ML-DFT-r2SCAN predicts that the (010) surface plane of Pd₄Ag₃Hg (Cmcm) has a surface energy σ of 1.12 J/m^2.